These calculated values have been blurred a little, so none is exact

A complex of N substituting for O and a Nb atom occupying a Hf site in monoclinic HfO2 was studied in approximate HSE06 (remark: the host may rearrange around N_O–Nb_Hf(+4)), where its +5/+4 level relative to the VBM equals 0.55 eV.